Estimated by a model fitted to DFT

formula & functional & remark & work of separation [J/m^2] \\
\hline
P4$_2$/mnm TaO$_2$(100)/Cmc2$_1$ Zn$_2$PN$_3$(100) interface & ML-estimated r²SCAN+rVV10 & this method failed a lab check: work of separation & 0.8 \\
P6$_3$/mmc Tb(10$\bar{1}$0)/P$\bar{6}$m2 NbN(10$\bar{1}$0) interface & ML-estimated r²SCAN+rVV10 & - & 3.3 \\
TiN(001)/scheelite-type BaWO$_4$(101) interface & ML-estimated r²SCAN+rVV10 & this method failed a lab check: a work of adhesion's change between two substrates & 0.7 \\
P$\bar{3}$m1 MgAl$_2$C$_2$(10$\bar{1}$1)/Pnma SrCaSn(001) interface & ML-estimated r²SCAN+rVV10 & - & 0.9 \\
NbAu2(10-10)/Cs2PtCl6(111) & ML-estimated r²SCAN+rVV10 & this method failed a lab check: work of separation & 1.6 \\
P4/mmm TiAl(001) on Pnma SrRuO3(010) & ML-estimated r²SCAN+rVV10 & - & 7.2 \\
Al(001)/fluorite-type NiSi$_2$(110) interface & ML-estimated r²SCAN+rVV10 & this method has passed no lab check, and failed one on pairs that react & 2.1 \\
P6/mmm TaB$_2$(10$\bar{1}$2)/I4$_1$/amd YPO$_4$(110) interface & ML-estimated r²SCAN+rVV10 & this method failed a lab check: work of separation & 1.1 \\